Output of a DFT surrogate:

With ML-r2SCAN, we obtain for orthorhombic CaMgNi (space group No. 72) a predicted band-gap energy of 0.00 eV.

With ML-r2SCAN, we obtain for orthorhombic MnNi₁₄Ga (space group No. 38) a predicted band-gap energy of 0.00 eV.